Machine-learning estimates, not calculations

| Formula | Theory | Work of separation [J/m²] |
|---|---|---|
| Pm-3m LaMg(110) on R-3c LaCuO3(11-20) | ML-predicted r2SCAN+rVV10 | 8 |
| HfW2(100) (Fd-3m)/Ni2Si(001) (Pnma) | ML-predicted r2SCAN+rVV10 | 5.1 |